Q: What does ML-r²SCAN give for a film of IrSc on HfO2 (remark: a learned potential made the glass)?
A: The unrelaxed work of separation is 3.66 J/m2.

Task: estimate the ML-HSE result for orthorhombic CrSc2K3O6 (Pmma).
Answer: electronic dielectric constant 3.57

Q: What does ML-r²SCAN give for the (01-12) face of trigonal Yb2O2S (P-3m1)?
A: The valence band maximum below the vacuum level is 5.31 eV.

Q: What does ML-r²SCAN give for V6NbAl5 (Cmmm)?
A: The formation energy from the elements is -0.29 eV per atom.